Surrogate-model predictions

{"formula": "α-Al2O3", "sg": "R-3c", "case": "Ge on Al's site next to Sc on Al's site", "xc": "surrogate HSE", "binding energy (positive if they attract) (between neutral defects) [eV]": 0.17}
{"formula": "Si-I", "case": "substitutional arsenic paired with a vanadium interstitial defect", "xc": "ML-predicted HSE", "binding energy (positive if they attract) (As_Si(+1) + vanadium_i(0) + e⁻ → As_Si–vanadium_i(0)) [eV]": 0.49}
{"formula": "polar orthorhombic HfO₂", "sg": "Pca2₁", "case": "aluminum-for-hafnium substitution paired with a lutetium-for-hafnium substitution", "xc": "ML-HSE", "binding energy (positive if they attract) (Al_Hf(+1) + Lu_Hf(+1) → Al_Hf–Lu_Hf(+2)) [eV]": 1.24}
{"formula": "wurtzite GaN", "sg": "P63mc", "case": "Ca on Ga's site next to N on Ga's site", "xc": "ML-HSE", "binding energy (positive if they attract) (Fermi level at mid-gap) [eV]": 1.35}